| compound | space group | case | theory | remark | result |
|---|---|---|---|---|---|
| Fm-3m CaO(100) on Fd-3m Si(100), fit 2 | - | - | ML-r2SCAN+rVV10 with HSE06 band edges | - | VBM of CaO relative to Si -3.12 eV |
| CdU4(PO4)6 | R-3 | - | ML-r²SCAN | - | hole effective mass 48 m0 |
| CoTi(PO4)2 | P1 | - | ML-r2SCAN+U and PBEsol+U | - | total (electronic + ionic) dielectric constant 11.7 |
| a-Sb29Si8Ag3Se60 | - | - | ML-r2SCAN+rVV10 | a learned potential made the glass | mass density (ρ) 4.84 g/cm3 |
| amorphous Ge27P5Te45Se23 | - | - | ML-r2SCAN+rVV10 | a learned potential made the glass | per-atom formation energy -0.01 eV atom⁻¹ |
| V | Im-3m | dilute Ru solute | ML-r²SCAN | - | solution energy E_sol (elemental solute reference) -1.29 eV |
| VAgCs2Se2S2 | Fdd2 | - | ML-r²SCAN | - | directionally averaged lattice thermal conductivity κ_l at 300 K for a monoisotopic composition (Peierls–Boltzmann equation, r2SCAN) 0.33 W/mK |
| amorphous 60Al2O3-30.4GeO2-9.6SrO (mol%) | - | - | ML-r²SCAN | a learned potential made the glass | estimated energy gap including band tails 3.86 eV |
| Dy5In2Sb2 | I4/m | - | ML-r²SCAN | - | ħω_p (r²SCAN) 1.90 eV |
| In3Cu2 | P4/m | - | ML-r²SCAN | - | plasma energy 6.69 eV |
| SnIrNi | Pnma | - | ML-r²SCAN | - | plasma energy 3.44 eV |
| NaTaO3/BiInO3 heterostructure, coherently strained to (001)-oriented NdScO3 | - | - | an ML model of a dielectric-dependent hybrid+SOC | this method failed a lab check | CBM of BiInO3 relative to NaTaO3 0.31 eV |
| Au(001) on top of BiOCl(001) | - | - | ML-r2SCAN+rVV10 with HSE06 band edges | - | Schottky barrier Φ_n 0.23 eV |
| δ-Ni2Si(001) on an orthorhombic CaSc2O4(001) substrate | - | - | ML-r2SCAN+rVV10 with HSE06 band edges | this method failed a lab check | Schottky barrier Φ_n 1.59 eV |
| Sc2Pt on 3C-SiC(001) | - | - | ML-r2SCAN with HSE06 band edges | this method failed a lab check | Schottky barrier Φ_n 0.29 eV |
| CaSO4 | Cmcm | (023) surface, from the bulk band edges | ML-r2SCAN+U | - | E_vac − E_VBM 7.94 eV |